Estimates from a network trained on simulations:

ML-DFT-r2SCAN predicts that YbOs2In10 (space group Cmcm) has an imaginary part of the relative permittivity at 633 nm of 28.

ML-r2SCAN+rVV10 predicts that rhombohedral scandium selenide Sc3Se4 (space group R-3m) has an imaginary part of the relative permittivity at 633 nm of 2.

ML-DFT-r2SCAN predicts that tetragonal Ni4CuAl3 intermetallic (space group P4/mmm) has an imaginary part of the relative permittivity at 633 nm of 13.

ML-r2SCAN+rVV10 gives monoclinic tantalum cobalt telluride TaCoTe4 (space group P2/m) an imaginary part of the relative permittivity at 633 nm of 14.

ML-DFT-r2SCAN predicts that La2Rh3MnBi4 (space group P-4m2) has an imaginary part of the relative permittivity at 633 nm of 15.

ML-DFT-r2SCAN gives orthorhombic scandium bismuth arsenide Sc6BiAs4 (space group Cmcm) an imaginary part of the relative permittivity at 633 nm of 12.

ML-DFT-r2SCAN predicts that tetragonal Sc3Mn2Ni intermetallic (space group P4/mmm) has an imaginary part of the relative permittivity at 633 nm of 11.

ML-DFT-r2SCAN predicts that monoclinic Ni2AgAu6 intermetallic (space group C2/m) has an imaginary part of the relative permittivity at 633 nm of 17.

ML-DFT-r2SCAN gives IrAlSb (space group P21/c) an imaginary part of the relative permittivity at 633 nm of 13.

ML-DFT-r2SCAN gives tetragonal iron manganese platinum nitride Fe2MnPtN (space group P4/mmm) an imaginary part of the relative permittivity at 633 nm of 19.

ML-DFT-r2SCAN predicts that hexagonal magnesium zirconium antimonide MgZr6Sb2 (space group P-62m) has an imaginary part of the relative permittivity at 633 nm of 20.

ML-DFT-r2SCAN predicts that orthorhombic Ni2Co2Zn7 intermetallic (space group Imm2) has an imaginary part of the relative permittivity at 633 nm of 18.